Surrogate-model predictions

formula	functional	remark	result
Ba2BiSbO6 (11-20) (R-3)/HfO2 (101) (P42/nmc)	ML-predicted r²SCAN+rVV10	-	work per unit area to separate the interface into two free surfaces 1.49 J m-2
Y6WO12 (10-11) (R-3)/CuAlS2 (110) (I-42d)	ML-predicted r²SCAN+rVV10	-	work per unit area to separate the interface into two free surfaces 1.52 J m-2
Mo2N (100) (I41/amd)/TiAl (110) (P4/mmm)	ML-predicted r²SCAN+rVV10	-	work per unit area to separate the interface into two free surfaces 4.24 J m-2
Pm-3n Nb3Au(100) on R-3m KErS2(10-14)	ML-predicted r²SCAN+rVV10	this method failed a lab check: work of separation	work per unit area to separate the interface into two free surfaces 1.34 J m-2
TaO2 (101) (P42/mnm)/Pd (110) (Fm-3m)	ML-predicted r²SCAN+rVV10	-	work per unit area to separate the interface into two free surfaces 3.36 J m-2
TaB (010) (Cmcm)/PtCoO2 (0001) (R-3m)	ML-predicted r²SCAN+rVV10	-	work per unit area to separate the interface into two free surfaces 7 J m-2
Fm-3m ScN(100) on Pnnm CaCl2(010)	ML-predicted r²SCAN+rVV10	-	work per unit area to separate the interface into two free surfaces 0.33 J m-2
Hf (0001) (P63/mmc)/FeSn (0001) (P6/mmm)	ML-predicted r²SCAN+rVV10	-	work per unit area to separate the interface into two free surfaces 4.12 J m-2
Im-3m Mo(111) on Ibam Ti6Ge5(011)	ML-predicted r²SCAN+rVV10	-	work per unit area to separate the interface into two free surfaces 4.13 J m-2
film of Ba (110) on Al-terminated 312 MAX-structured Ti3AlC2 (0001)	ML-predicted r²SCAN+rVV10	this method has passed no lab check, and failed one on pairs that react	reversible work per unit area to separate the interface into two free surfaces 1.6 J m-2
TaB2 (0001) (P6/mmm)/GaN (11-20) (P63mc)	ML-predicted r²SCAN+rVV10	this method failed a lab check: work of separation	work per unit area to separate the interface into two free surfaces 3.25 J m-2
Cs2SnCl6 (100) (Fm-3m)/K2PdCl4 (001) (P4/mmm)	ML-predicted r²SCAN+rVV10	-	work per unit area to separate the interface into two free surfaces 0.53 J m-2
Mo2B (101) (I4/mcm)/InSe (0001) (P-6m2)	ML-predicted r²SCAN+rVV10	this method failed a lab check: work of separation	work per unit area to separate the interface into two free surfaces 1.59 J m-2
Pt3Te4 (0001) (R-3m)/ScTe (10-13) (P63/mmc)	ML-predicted r²SCAN+rVV10	-	work per unit area to separate the interface into two free surfaces 1.38 J m-2
P-3m1 Sc2C(01-11) on Fm-3m Co(100)	ML-predicted r²SCAN+rVV10	-	work per unit area to separate the interface into two free surfaces 3.19 J m-2
ThRh3 (110) (Pm-3m)/Nb3B4 (001) (Immm)	ML-predicted r²SCAN+rVV10	-	work per unit area to separate the interface into two free surfaces 5.17 J m-2